Please note that all values here are machine-learned estimates of the indicated method's results, not actual calculations or measurements. Some random noise has been added.

Our ML-estimated r²SCAN estimate of the bulk-to-interface segregation energy for the Ta interstitial at the interface that Ge(110) forms with Sb (arsenic type) (remark: an idealized interface) is -2.2 eV.
Note that the ML-estimated r²SCAN segregation energy (final minus initial energy as the dopant leaves the semiconductor interior for the best interface site) for the Ta_i defect at the Si(110) face beneath a layer of PdSi (remark: an idealized interface) is -2.0 eV.
The ML-estimated r²SCAN value of the bulk-to-interface transfer energy (dopant energy at the best interface site minus that in the semiconductor) for P on the Si sublattice at the interface between RhGe and SiGe(110) (remark: an idealized interface) is -1.2 eV.
For the dopant segregation energy (positive if the dopant prefers the semiconductor interior to every interface site) of the Y2Au/Si(110) heterointerface hosting Mg occupying one Si site (remark: an idealized interface), ML-estimated r²SCAN yields about -2.9 eV.
For Au at an interstitial site at the boundary between Si(001) and a film of Hf (remark: an idealized interface), the segregation energy (best interface site versus semiconductor bulk, negative values favour pile-up) expected from ML-estimated r²SCAN is -3.5 eV.
ML-estimated r²SCAN predicts the segregation energy (best interface site versus semiconductor bulk, negative values favour pile-up) for an interstitial Li atom placed at the GdSi2-on-Si(110) interface (remark: an idealized interface) to be -0.8 eV.
The ML-estimated r²SCAN data give the segregation energy (minimum dopant energy over interface sites minus its energy within the semiconductor) for substitutional Be located at the Si(110)/ScIr (relaxed from COD 1537629) boundary (remark: an idealized interface) as -1.6 eV.
Our ML-estimated r²SCAN estimate of the segregation energy per dopant atom for substitutional Zn at the interface between Y3Ge5 and Si(111) (remark: an idealized interface) is -1.3 eV.
